Calculated results with some random noise added

| compound | symmetry | case | functional | remark | result |
|---|---|---|---|---|---|
| α-quartz SiO2 | - | diffusing Li interstitials in the +1 charge state | approximate HSE06 | - | activation energy for migration (along [0 0 1]) 0.07 eV |
| AlN | P63mc | As on N moving with a neighbouring V_N with charge +1, wurtzite | approximate r2SCAN | - | migration energy (within the (0 0 1) plane) 5.27 eV |
| Cu | - | Mg_Cu + V_Cu complex, fcc | approximate r2SCAN | - | activation energy for migration (in all three dimensions) 0.89 eV |
| polar orthorhombic HfO2 | - | Fe interstitial [+3], unpaired electrons: 1 | approximate r2SCAN | If the spin changes on the way, to 5 unpaired electrons, the barrier in r2SCAN could be as low as 2.20 eV; If the spin changes on the way, to 5 unpaired electrons, the barrier in HSE06 could be as low as 2.04 eV; If the spin changes on the way, to 3 unpaired electrons, the barrier in r2SCAN in the smaller cell could be as low as 2.30 eV | long-range migration barrier (along [0 0 1]) 3.5 eV |
| BAs | F-43m | Ar interstitial carrying total charge 0, zinc-blende | approximate r2SCAN | - | hopping barrier for long-range diffusion (in all three dimensions) 1.77 eV |
| In2O3 | - | Zr_i in the +4 charge state, bixbyite | approximate HSE06 | In r2SCAN a form with the displaced host atom further from the guest, or the host further rearranged, lies up to 0.8 eV below the lowest compact form; The lowest form's or the saddle's largest moves, in the smaller cell and then in HSE06, add up to over 0.8 Å, so HSE06's value is less sure | kinetic barrier to long-range diffusion (in all three dimensions) 1.59 eV |
| Y2O3 | - | K on interstitial sites [+1], bixbyite | approximate r2SCAN | - | migration energy (in all three dimensions) 1.72 eV |
| TiO2 | - | Ga_Ti + V_Ti complex in the -5 charge state, anatase | approximate HSE06 | The guest and the vacancy have formal charges of one sign, so they may repel, and be kept together only by the definition | migration energy (along [0 1 0]) 2.12 eV |
| ZrSiO4 | I41/amd | Sn migration by the interstitial mechanism, zircon-type, charge 0 | approximate r2SCAN | - | migration barrier (along [0 0 1]) 0.26 eV |
| monoclinic ZrO2 | - | Ta(i)^+5 | approximate HSE06 | The lowest form's or the saddle's largest moves, in the smaller cell and then in HSE06, add up to over 0.8 Å, so HSE06's value is less sure | migration barrier (along [1 0 1]) 2.36 eV |
| InGaZnO4 | P2/m | Ag migration by the interstitial mechanism, ordered crystalline, charge +1 | approximate HSE06 | - | long-range migration barrier (along [0 1 0]) 0.62 eV |
| Ag | - | Sn on the Ag site paired with a Ag vacancy, fcc | approximate r2SCAN | - | migration energy (in all three dimensions) 0.46 eV |
| AlAs | F-43m | Cu migration by the interstitial mechanism, zinc-blende, charge +1 | approximate r2SCAN | - | energy barrier for diffusion (excluding formation) (in all three dimensions) 0.3 eV |
| Ni | Fm-3m | interstitially diffusing B, fcc | approximate r2SCAN | - | rate-limiting migration barrier (in all three dimensions) 1.21 eV |
| La2O3 | P-3m1 | interstitial Mn, q = +3, hexagonal, unpaired electrons: 4 | approximate r2SCAN | The lowest form's or the saddle's largest moves, in the smaller cell and then in HSE06, add up to over 0.8 Å, so HSE06's value is less sure | rate-limiting migration barrier (within the (0 0 1) plane) 0.96 eV |
| InGaAs2 | P-4m2 | interstitial lithium diffusion, ordered zinc-blende, charge +1 | approximate r2SCAN | - | migration barrier (within the (0 0 1) plane) 0.65 eV |